ML-r2SCAN+rVV10 gives C18H28Ta2O9 [C2, no. 5] a conduction-band effective mass of 18.0 m_0.
ML-r2SCAN meta-GGA gives Rb2LiAlF6 [Pnc2, no. 30] a conduction-band effective mass of 0.55 m_0.
ML-r2SCAN+rVV10 predicts that SrGe2I4 [R-3m] has a conduction-band effective mass of 0.35 m_0.
ML-r2SCAN meta-GGA gives YFe15O24 [Pm, no. 6] a conduction-band effective mass of 4.9 m_0.
ML-r2SCAN+rVV10 predicts that Bi7TiSb24S48 [Cm] has a conduction-band effective mass of 0.87 m_0.
ML-r2SCAN+rVV10 gives C8H12Cu2O8N2 [P2_1/c, no. 14] a conduction-band effective mass of 16.0 m_0.
ML-r2SCAN meta-GGA gives Sr3SnWS8 [Pna2_1, no. 33] a conduction-band effective mass of 2.50 m_0.
ML-r2SCAN+rVV10 predicts that Zn3TeSe2O4 [P2_1/c, no. 14] has a conduction-band effective mass of 0.49 m_0.
ML-r2SCAN+rVV10 gives C32H40N2Se2 [P-1, no. 2] a conduction-band effective mass of 4.7 m_0.
ML-r2SCAN+rVV10 predicts that SbBr [C2/m, no. 12] has a conduction-band effective mass of 0.267 m_0.
ML-HSE06 with spin-orbit coupling where it matters gives Mg8Sb4SeTe [I-4, no. 82] (carriers: both) a conduction-band effective mass of 0.230 m_0.
ML-r2SCAN meta-GGA predicts that TiFeRuGe [F-43m, no. 216] has a conduction-band effective mass of 1.29 m_0.